Crystal  Space group  Functional  Result
Na2Ca2NdYF12  P3  ML-r2SCAN  r2SCAN-calculated ε$_{inf}$ 2.29
Gd2Sn2Se7  Fd-3m  ML-PBEsol  clamped-ion dielectric permittivity ε(∞) 12.2
HgCdBe2S4  P-1  ML-r2SCAN  r2SCAN-calculated ε$_{inf}$ 5.91
trigonal CdMnTeO$_{6}$  P$\bar{3}$1c  ML-PBEsol+U  clamped-ion dielectric permittivity ε(∞) 5.47
orthorhombic MgAlMnO$_{4}$  Imma  ML-HSE06  clamped-ion dielectric permittivity ε(∞) 3.65
Ag5Li3S4  P1  ML-r2SCAN  r2SCAN-calculated ε$_{inf}$ 6.66
tetragonal RbAu$_{2}$PO$_{4}$  I$\bar{4}$2d  ML-HSE06  clamped-ion dielectric permittivity ε(∞) 3.13
triclinic CuInHfS$_{3}$  P1  ML-r²SCAN and r²SCAN+rVV10  clamped-ion dielectric permittivity ε(∞) 9.5
monoclinic Al$_{2}$TiO$_{5}$  C2/c  ML-r2SCAN  clamped-ion dielectric permittivity ε(∞) 4.38
La3Mn2Al3O12  P1  ML-r²SCAN and HSE06  clamped-ion dielectric permittivity ε(∞) 4.11
orthorhombic MgTa$_{2}$MnP$_{2}$O$_{12}$  Pbcn  ML-r2SCAN  r2SCAN-calculated ε$_{inf}$ 3.53
orthorhombic Ba$_{4}$B$_{2}$ON$_{4}$  Cmce  ML-HSE06  clamped-ion dielectric permittivity ε(∞) 3.93
monoclinic Na$_{3}$ScBr$_{6}$  P2$_{1}$/c  ML-HSE06  clamped-ion dielectric permittivity ε(∞) 3.16
triclinic Rb$_{2}$SiI$_{3}$Br$_{3}$O$_{18}$  P$\bar{1}$  ML-HSE06  clamped-ion dielectric permittivity ε(∞) 3.14
monoclinic Ba$_{4}$Al$_{4}$SiGeO$_{14}$  P2$_{1}$  ML-r2SCAN  clamped-ion dielectric permittivity ε(∞) 2.93
orthorhombic Ba$_{5}$Tm$_{6}$O$_{14}$  Cmc2$_{1}$  ML-r2SCAN  clamped-ion dielectric permittivity ε(∞) 3.80
K2MnF4  I4/mmm  ML-HSE06  clamped-ion dielectric permittivity ε(∞) 2.01
monoclinic SrLi$_{2}$SnSe$_{2}$S$_{2}$  C2  ML-HSE06  clamped-ion dielectric permittivity ε(∞) 4.91
Cd2Sn2SbP3  C2  ML-r2SCAN  clamped-ion dielectric permittivity ε(∞) 12.9
In3SbSe3  P-4  ML-HSE06  clamped-ion dielectric permittivity ε(∞) 8.3
rhombohedral MgNbO$_{2}$  R$\bar{3}$m  ML-PBEsol+U  clamped-ion dielectric permittivity ε(∞) 7.09
monoclinic La$_{2}$O$_{3}$  C2/c  ML-r2SCAN  r2SCAN-calculated ε$_{inf}$ 4.27
CaBi2F12  P-1  ML-r²SCAN and r²SCAN+rVV10  clamped-ion dielectric permittivity ε(∞) 2.34
tetragonal Na$_{2}$SnF$_{6}$  P4$_{2}$/mnm  ML-HSE06  clamped-ion dielectric permittivity ε(∞) 1.86